Within ML-r2SCAN+rVV10, the cubic KF(100)/cubic InAs(110) interface, fit 2 is found to have a shortest distance across the interface of 2.22 Å.

Within ML-r2SCAN+rVV10, the monoclinic Bi2In4S9(001)/orthorhombic Sr2Ta2O7(010) interface is found to have a shortest distance across the interface of 2.36 Å.

the cubic Fe(110)/cubic ErAs(100) interface was studied in ML-r2SCAN+rVV10, where its shortest distance across the interface equals 2.48 Å.

the cubic ScPt(110)/cubic Au(111) interface was studied in ML-r2SCAN+rVV10, where its shortest distance across the interface equals 2.68 Å.